Estimates, from a fitted model

For each compound: ML-estimated Debye temperature [K]; ML-estimated volume per atom [Å³]; ML-estimated bulk modulus [GPa]; ML-estimated formation enthalpy [eV per atom]
Rh₁₅Al₂S₁₅ | 335 15.6 160 -0.55
Ru₂SnTi | 444 15.1 220 -0.65
TbMn2Si2B2 | 574 12.5 150 -0.58
Cs₆ZrMn₃Te₄Se₆ | 136 37 18 -1.2
CsK₂LuAs₂O₈ | 310 16.8 50 -2.3
Cr₂Fe₃Ni₃ | 458 11.7 160 -0.01
SbAlTe (P6̄2m, #189) | 212 29 33 -0.39
EuMn₂ | 239 20 51 -0.05
CoHg₃ | 130 19.1 71 0.10
LaPd2Pt3 | 282 18.2 170 -0.64
Cu₂HfS₃ | 239 18.4 56 -1.0
LuTiIn₄Rh₂ | 257 19.2 110 -0.59
LuPt | 207 20 130 -1.2
LuGeF | 276 17.1 90 -2.3
NaSn2Y2 | 251 28 52 -0.67
Yb₂Ti₂S₇ | 303 20 75 -1.8
Mn₃Ge₆.₉₃N₀.₀₇ | 389 15.3 90 -0.07
Lu2CdPt2 | 201 20 120 -1.0
Co₀.₉₄Zn₀.₀₆SbS (Pmn2₁, #31) | 404 17.3 110 -0.41
Tb₄PtSe₁₂ | 222 24 59 -1.3
Ca₃Re₇ (P6₃/mmc, #194) | 259 18.5 180 0.05
YSi₂Ga₉ | 296 18.4 72 -0.23
EuPtCd₀.₉₄Ag₀.₀₆ | 180 23 76 -0.77
Li₄AlSbTe₆ | 173 29 25 -0.72
CrNi5 | 471 11.1 200 0.00
BeSnP₂ | 441 19.7 80 -0.28
AlIr₂B₂ | 381 10.9 250 -0.51
HoFe₇.₁Ir₄.₉ | 333 14.2 210 -0.21
ScNi2Si | 457 13.3 150 -0.75
InCu₃ | 267 13.9 120 -0.06
Lu₂SnPd₂ | 208 21 100 -0.9
lutetium bromide | 136 33 18 -2.1